# Estimates from a network trained on simulations for possibly hypothetical materials

We ran ML-r2SCAN+rVV10 on PtK2F4 in P4/mmm (at 300 K) and found that its monoisotopic lattice thermal conductivity is 1.91 W/m·K.
We ran ML-r2SCAN+U on Mo2BaO4 in Pnma (at 300 K) and found that its monoisotopic lattice thermal conductivity is 10.8 W/m·K.
When BeSiP2 in Pna21 is calculated with ML-r2SCAN, the isotope-pure κph at room temperature, averaged over directions (BTE, r2SCAN) is 102 W/m·K.
When Al23GeB8N32 in P1 (temperature: 300) is calculated with ML-r2SCAN, the isotope-pure κph at room temperature, averaged over directions (BTE, r2SCAN) is 41 W/m·K.
We ran ML-r2SCAN+rVV10 on NaCu3S2 in R-3m and found that its isotope-pure κph at room temperature, averaged over directions (BTE, r2SCAN) is 1.49 W/m·K.
We ran ML-r2SCAN+rVV10 on AlGaNa2Te4 in I-4 and found that its isotope-pure κph at room temperature, averaged over directions (BTE, r2SCAN) is 0.71 W/m·K.
When Ti(SeO3)2 in R3 (at 300 K) is calculated with ML-r2SCAN, the monoisotopic lattice thermal conductivity is 1.87 W/m·K.
We ran ML-r2SCAN on Ca2Mg2KP3 in P63/mmc (at 300 K) and found that its monoisotopic lattice thermal conductivity is 3.8 W/m·K.
When BeZn2O3 in Cmc21 is calculated with ML-r2SCAN, the isotope-pure κph at room temperature, averaged over directions (BTE, r2SCAN) is 21.4 W/m·K.
When Fr4PdP2O8 in Immm (at 300 K) is calculated with ML-r2SCAN, the monoisotopic lattice thermal conductivity is 0.82 W/m·K.
We ran ML-r2SCAN on AgSr2LiB2S6 in P21/c (temperature: 300) and found that its isotope-pure κph at room temperature, averaged over directions (BTE, r2SCAN) is 0.53 W/m·K.
We ran ML-r2SCAN on CsVO(SO4)2 in P21/c (at 300 K) and found that its monoisotopic lattice thermal conductivity is 0.82 W/m·K.